Properties predicted by machine learning for materials that may not exist.

According to ML-r2SCAN+rVV10, TiTe₂ (titanium telluride) (space group P-3m1) has a solar absorptance αs (opaque) of 55.2 %.
According to ML-r²SCAN, ScSn₂Hf intermetallic (space group P4mm) has a solar absorptance αs (opaque) of 42.7 %.
At the ML-r²SCAN level, Sc₅PdCo₄ intermetallic (space group P4/mmm) shows a solar absorptance αs (opaque) of 48.5 %.
At the ML-r²SCAN level, ScPtGe (scandium platinum germanide) (space group I4₁md) shows a solar absorptance αs (opaque) of 48.1 %.
According to ML-r²SCAN, Y₂Au₄Zn₃Si (yttrium gold zinc silicide) (space group P-4m2) has a solar absorptance αs (opaque) of 32.9 %.
At the ML-r²SCAN level, YIn₆Ga₄CoAg₆ (space group Immm) shows a solar absorptance αs (opaque) of 28.9 %.
According to ML-r²SCAN, Ag₃LaS₄ (silver lanthanum sulfide) (space group P-43n) has a solar absorptance αs (opaque) of 67.7 %.
At the ML-r²SCAN level, ScNbZn6 (space group P4/mmm) shows a solar absorptance αs (opaque) of 44.6 %.